# Output of a DFT surrogate for materials that may not exist (not calculations)

Ti$_{4}$CuGaC$_{2}$ [P$\bar{6}$m2] was studied in ML-r2SCAN meta-GGA, where its estimated band gap equals 0.00 eV. NiGeS3 [C2/m] was studied in ML-r2SCAN+rVV10, where its m$_{h}$* equals 2.25 mₑ. amorphous Fe–Ti–Co (51 at.% Fe, 30 at.% Ti and 19 at.% Co) was studied in ML-r2SCAN meta-GGA (remark: a learned potential made the glass; the modulus is about 15% above a fully relaxed glass's), where its Young's modulus equals 132 GPa. Within ML-r2SCAN+rVV10, Cd$_{4}$Te$_{3}$S [P$\bar{4}$3m] (remark: without LO-TO splitting) is found to have a highest phonon wavenumber at q = 0 (without LO–TO splitting) of 240 1/cm. Substitutional aluminum on the zirconium site (AlZr) in Ba$_{2}$ZrO$_{4}$ [I4/mmm] was studied in ML-HSE06 hybrid DFT (remark: further charges may be stable), where its E(0/-) - E$_{VBM}$ equals 0.82 eV. Within ML-r2SCAN+rVV10, the (10$\bar{1}$) MgPdO$_{3}$ surface [C2/m] is found to have a surface energy γ of 1.54 J/m2. amorphous Ta–Ge–Te–S (22 at.% Ta, 28 at.% Ge, 26 at.% Te and 24 at.% S) was studied in ML-r2SCAN+rVV10 (remark: a learned potential made the glass), where its energy of formation equals -0.32 eV per atom. LiNbO3 [Cm] was studied in ML-r2SCAN meta-GGA, where its effective mass of electrons equals 1.74 mₑ. Within ML-r2SCAN+rVV10 with HSE06 band edges, substitutional arsenic on the tellurium site (AsTe) in Cs$_{4}$HfTe$_{4}$ [I$\bar{4}$2m] (remark: further charges may be stable) is found to have an E(0/-) - E$_{VBM}$ of 1.40 eV. Within ML-r2SCAN meta-GGA, the (100) Zn$_{5}$Cr$_{3}$Pd$_{2}$ surface [Cm] is found to have a work function Φ of 4.26 eV. Within ML-r2SCAN+rVV10 with HSE06 band edges, the tetragonal Ba$_{2}$ZrO$_{4}$ (001)/tetragonal copper cadmium tin sulfide (103) heterojunction, fit 3 is found to have a hole barrier from Ba$_{2}$ZrO$_{4}$ into Cu$_{2}$CdSnS$_{4}$ of -1.06 eV. Within ML-r2SCAN+rVV10, amorphous titanium silicon barium oxide (Si/(Ti+Si+Ba) = 0.14, Ba/(Ti+Si+Ba) = 0.03) (remark: a learned potential made the glass) is found to have a Young's modulus of 107 GPa.